# Approximate values from a learned model for known or invented materials

ML-r²SCAN run on Ga6YLi6N9 [P3_121] finished: static dielectric constant ε0 = 14.9
ML-r²SCAN run on Sn2Zn2K3Rb [I222] finished: hole eff. mass = 1.15 m0
ML-HSE06 + spin-orbit coupling run on In0.0625Al0.8125Ga0.125N/In0.375Al0.5625Ga0.0625N interface grown on AlN(10−10) (remark: this method failed a lab check) finished: CBO (In0.375Al0.5625Ga0.0625N relative to In0.0625Al0.8125Ga0.125N) = -1.20 eV
ML-r²SCAN run on amorphous W63Ta30N7 (remark: a learned potential made the glass) finished: mass per unit volume = 16.65 g/cc
ML-HSE run on NaNbO3 [R-3] finished: predicted E_gap = 5.75 eV
ML-HSE06 + spin-orbit coupling run on InAs/ZnS interface grown on Zn0.25Cd0.75Se(001) (remark: this method failed a lab check) finished: VBO (InAs relative to ZnS) = 1.03 eV
ML-r²SCAN run on LaAl2P3 [Cmc21] finished: formation enthalpy = -0.97 eV atom⁻¹
ML-r²SCAN+rVV10 run on Ce(111)/SrHfO3(001) (orthorhombic perovskite structure) (remark: this method failed a lab check) finished: work of separation (WoS) = 1.67 J m⁻²
ML-r²SCAN+rVV10 run on Fm-3m Mg2Ge(111) on Ima2 Ca2Ga2O5(010) (remark: this method failed a lab check) finished: work of interfacial separation = 1.39 J m⁻²
ML-r²SCAN+rVV10 run on YPO4(100) [I4_1/amd] on top of CuGaS2(101) [I-42d] (remark: this method failed a lab check) finished: work of interfacial separation = 0.60 J m⁻²
ML-HSE06 + spin-orbit coupling run on In0.5Al0.1875Ga0.3125As/MgS0.3125Se0.6875 interface grown on Ge(110) (remark: this method failed a lab check) finished: CBO (MgS0.3125Se0.6875 relative to In0.5Al0.1875Ga0.3125As) = 0.53 eV
ML-r²SCAN run on thallium iridate [P3_121] finished: predicted E_gap = 0.00 eV
ML-HSE run on Ti2PbRaO6 [P4mm] finished: predicted E_gap = 3.32 eV
ML-r²SCAN run on Ac2N2Se [C2/c] finished: modulus of rigidity (G) = 44.3 GPa
ML-r²SCAN run on amorphous Al2O3–B2O3–HfO2–Bi2O3 (46.2 mol% Al2O3, 37.7 mol% B2O3, 11.3 mol% HfO2, 4.7 mol% Bi2O3) (remark: a learned potential made the glass) finished: DC dielectric constant = 7.6
ML-r²SCAN+rVV10 run on amorphous B2O3–Al2O3–MgO–TiO2 (40.5 mol% B2O3, 18.3 mol% Al2O3, 22.2 mol% MgO, 19 mol% TiO2) (remark: a learned potential made the glass) finished: mass per unit volume = 2.60 g/cc